Estimates, from a fitted model

Columns: ML-estimated band gap [eV]; ML-estimated volume per atom [Å³]
Al0.8As0.559Ga0.2Sb0.441 = 1.5 25
BP0.9N0.1 = 1.9 11.6
N2 Se3 = 2.0 21
SnZnAg0.47Cu1.53S4 = 1.5 21
TlAu0.06I0.94 = 2.3 37
Cr1 K2 P2 S6 = 1.6 24
Cs1.92Rb0.08SnCl6 = 4.7 31
Ce1 Er1 Te3 = 0.67 32
AgSn0.85Bi0.15Se2 = 0.63 24
Rb0.3K0.7F (Fm-3m, no. 225) = 10.2 20
Lu2BFeO6 = 2.4 10.8
Bi6 Ca6 Hf2 Se23 Tl8 = 0.9 28
Bi1 Ga4 K1 S7 Se1 = 2.4 24
BS4Sb = 2.4 23
BaSe0.7Te0.3 = 3.3 37
Eu0.92Zn0.08Te = 1.9 35
Cd1 Li1 O3 Sc1 = 4.4 11.4
Ag2 Ge1 Se4 Zn1 = 1.6 24
Rb3 Se4 Ta1 = 2.7 36
Gd0.99Eu0.01H3O3 = 5.7 8.9
SnPbSe1.6S0.4 = 0.56 27
Er2Hf2O7 (erbium hafnate) = 5.0 12.9
Cd0.92Zn0.08Mn5S6 = 2.6 21
Cs15LiBeGe3As10 = 1.0 38